Approximate values: calculated results with some random noise added.

Evaluating the binding energy (positive if they attract) (between neutral defects) for a nearest-neighbor Ag_Zn–Va_Zn pair in zinc oxide with approximate HSE06 gives 0.2 eV.
The binding energy (positive if they attract) (Ca_Al(0) + v_N(+1) → Ca_Al–v_N(+1)) that approximate r²SCAN assigns to a nearest-neighbor Ca_Al–Va_N pair in aluminum nitride is 2.06 eV.
Note that the approximate HSE06 transition level above valence band (+2/+1) for Pt_Si in silicon is about 0.1 eV.
The approximate HSE06+SOC number for the hole barrier from the first layer into the second of the junction between Ga0.0625In0.9375P and In0.5625Al0.4375As0.9375P0.0625, strained to InP (001) is about -0.3 eV.
Next is Bi2Se3/PtSe2 bilayer (remark: this method failed a lab check: barrier for holes), where approximate r2SCAN+rVV10 with HSE06 band edges puts the hole barrier from the lower sheet into the upper at 0.72 eV.
For an interstitial Na atom at the Si0.5Ge0.5-on-Ge(001) interface (0.78×10¹⁴ per cm²) (remark: the alloy is an ordered stand-in), we find the approximate r²SCAN segregation energy (from the interior of Ge) to be 0.0 eV.
For Va_Hf-mediated Ti_Hf diffusion in monoclinic hafnium oxide (q=-4), the approximate HSE06 top of the highest hop in which the guest moves is 2.0 eV.
The table lists the approximate r²SCAN segregation energy (from the interior of Si0.75Ge0.25) for the Si0.75Ge0.25/Si(001) heterojunction with N on an interfacial Ge or Si site (0.84×10¹⁴ per cm²) (remark: another sort of site lies lower; the alloy is an ordered stand-in; a nearly equal site gives another shift) as about 0.10 eV.
The value we adopt for the approximate HSE06 energy relative to the main interface site (in place of Al, in the second atomic layer of AlN) of Al- or Ga-site Sc at the AlN-on-GaN(0001) interface (2.85×10¹⁴ per cm²) is about -0.05 eV.
For a nearest-neighbor B_Al–C_N pair in aluminum nitride, the binding energy (positive if they attract) (between neutral defects) at the approximate HSE06 level of theory is 1.0 eV.
If you need the binding energy (positive if they attract) (between neutral defects) for a nearest-neighbor As_Ga–Se_As pair in gallium arsenide, approximate HSE06 gives about 1.0 eV.
At the approximate r²SCAN level, the top of the highest hop in which the guest moves for Va_Ni-mediated Ru_Ni diffusion in fluorite-type nickel disilicide (remark: The final single points moved r2SCAN's barrier by +0.33 eV, so it depends on the k-points, or on which electronic state a run finds; In r2SCAN the search met a form with two or more host atoms on other elements' sites, 2.3 eV under the path's top; The r2SCAN search in 96 sites also met a path whose top is at only about 3.0 eV) is 3.73 eV.
In this work, the segregation energy (from the interior of Si) for an interstitial F atom at the GaP-on-Si(001) interface (1.69×10¹⁴ per cm²) at the approximate r²SCAN level is -0.49 eV.
Evaluating the hole barrier for P63/mmc C(0001) on P-6m2 InSe(0001) (remark: this method failed a lab check: a barrier's change between two metals on one substrate) with approximate r2SCAN+rVV10 with HSE06 band edges gives about 1.27 eV.
What does approximate HSE06 give for the binding energy (positive if they attract) (between neutral defects) of a nearest-neighbor Ge_Si–Cu_i pair in silicon? about -0.17 eV.
Our approximate r2SCAN (Ansatz, on a learned potential's structure, grain ang: 15, mesh ang: 32, relaxed ang: 11) estimate of the segregation energy per defect for Ru (21-30) GB structure 2 with C_i at site 1 is -1.50 eV.
Entry for the Si0.5Ge0.5/amorphous Ti0.33(Si,Ge)0.67 interface (sample 4) with Se in place of Si at site 1 of layer 4 (neighboring atoms: 1 Ge and 3 Si): approximate r2SCAN (VASP, unrelaxed, k points: 4) segregation energy from the bulk = -0.45 eV.
If you need the migration barrier (in all three dimensions) for calcium interstitial migration in zincblende boron nitride (q=+2) (remark: In r2SCAN a form with the displaced host atom further from the guest, or the host further rearranged, lies up to 0.3 eV below the lowest compact form), approximate HSE06 gives 1.30 eV.
